Estimated by a model fitted to DFT

Mg on Si's site next to interstitial Ni in 4H-SiC (space group P63mc) was studied in ML-estimated HSE06 (remark: shallow levels aren't counted), where its transition level above valence band (0/-1) equals 1.44 eV. A complex of a Ti atom occupying a Zr lattice site and a W atom occupying a Zr lattice site in monoclinic ZrO₂ (space group P2₁/c) was studied in estimated HSE06 (remark: shallow levels aren't counted), where its transition level above valence band (0/-1) equals 3.8 eV. A complex of a substitutional C dopant and a substitutional vanadium dopant in Si was studied in estimated HSE06 (remark: shallow levels aren't counted), where its transition level above valence band (+1/0) equals 0.18 eV. Li on Cu's site next to Si on O's site in Cu2O (space group Pn-3m) was studied in ML-estimated HSE06 (remark: shallow levels aren't counted), where its transition level above valence band (+1/0) equals 0.27 eV. A complex of a La atom occupying an Al lattice site and H at an interstitial site in AlN was studied in ML-estimated HSE06 (remark: shallow levels aren't counted), where its transition level above valence band (+1/-1) equals 3.5 eV. A complex of a F atom occupying a N lattice site and Na at an interstitial site in GaN was studied in ML-HSE06 (remark: shallow levels aren't counted), where its transition level above valence band (+3/+1) equals 1.96 eV. A complex of a Mg atom occupying a Sn lattice site and a Sn-on-O antisite defect in rutile SnO₂ was studied in ML-HSE06 (remark: shallow levels aren't counted), where its transition level above valence band (+4/+2) equals 1.56 eV. Within surrogate HSE06, a complex of a Hf atom occupying a Mg lattice site and Cr at an interstitial site in MgO (remark: shallow levels aren't counted) is found to have a transition level above valence band (+2/+1) of 5.06 eV. Within ML-predicted HSE06, O on C's site next to interstitial Li in C (space group Fd-3m) (remark: shallow levels aren't counted) is found to have a transition level above valence band (0/-1) of 3.36 eV. Within estimated HSE06, a complex of an In atom occupying a Ge lattice site and a Si atom occupying an O lattice site in rutile GeO₂ (space group P4₂/mnm) (remark: shallow levels aren't counted) is found to have a transition level above valence band (+1/0) of 2.56 eV. A complex of a vacancy on the Ge sublattice and Ni at an interstitial site in zinc-blende Si₀.₅Ge₀.₅ (alloy with ordered site occupancy) was studied in ML-estimated HSE06 (remark: shallow levels aren't counted), where its transition level above valence band (0/-1) equals 0.34 eV. A complex of a P atom occupying an O lattice site and a Zr atom occupying a Si lattice site in α-quartz SiO₂ was studied in estimated HSE06 (remark: shallow levels aren't counted), where its transition level above valence band (0/-1) equals 4.03 eV. A complex of a B atom occupying a Zn lattice site and a Zn interstitial in zinc-blende ZnS was studied in estimated HSE06 (remark: shallow levels aren't counted), where its transition level above valence band (+3/+1) equals 1.47 eV. A complex of a Be atom occupying an In lattice site and a Cd atom occupying an In lattice site in c-In₂O₃ was studied in ML-HSE06 (remark: shallow levels aren't counted), where its transition level above valence band (0/-1) equals 1.49 eV. A complex of a Sr atom occupying a Ga lattice site and Li at an interstitial site in monoclinic Ga₂O₃ was studied in ML-estimated HSE06 (remark: shallow levels aren't counted), where its transition level above valence band (+1/0) equals 0.62 eV. Within estimated HSE06, a complex of an As atom occupying a Hf lattice site and a Sc atom occupying a Si lattice site in zircon-type HfSiO₄ (remark: shallow levels aren't counted) is found to have a transition level above valence band (0/-2) of 4.08 eV. A complex of a W atom occupying a Hf lattice site and a vacancy on the Hf sublattice in ordered Hf₀.₅Zr₀.₅O₂ (space group Pc) (alloy with ordered site occupancy) was studied in ML-predicted HSE06 (remark: shallow levels aren't counted), where its transition level above valence band (-5/-7) equals 5.46 eV. Within estimated HSE06, a complex of a Ge atom occupying an Al lattice site and Be at an interstitial site in theta-Al₂O₃ (remark: shallow levels aren't counted) is found to have a transition level above valence band (+1/-1) of 5.64 eV. C on O's site next to a vacancy of O in rhombohedral LaAlO3 (space group R-3c) was studied in surrogate HSE06 (remark: shallow levels aren't counted), where its transition level above valence band (+8/+6) equals 1.32 eV. Within ML-estimated HSE06, a complex of a Nb atom occupying an In lattice site and a Zn atom occupying an In lattice site in InP (remark: shallow levels aren't counted) is found to have a transition level above valence band (0/-1) of 1.31 eV. A complex of K at an interstitial site and an O interstitial in monoclinic HfO₂ (space group P2₁/c) was studied in estimated HSE06 (remark: shallow levels aren't counted), where its transition level above valence band (+1/-1) equals 2.14 eV. A complex of a Li atom occupying a Zn lattice site and F at an interstitial site in ZnO was studied in ML-HSE06 (remark: shallow levels aren't counted), where its transition level above valence band (-1/-2) equals 1.53 eV. A complex of a K atom occupying a Si lattice site and a W atom occupying a Zr lattice site in zircon-type ZrSiO₄ was studied in ML-estimated HSE06 (remark: shallow levels aren't counted), where its transition level above valence band (-1/-2) equals 4.22 eV. A complex of Cr at an interstitial site and vanadium at an interstitial site in anatase TiO₂ was studied in ML-estimated HSE06 (remark: shallow levels aren't counted), where its transition level above valence band (+2/+1) equals 3.18 eV.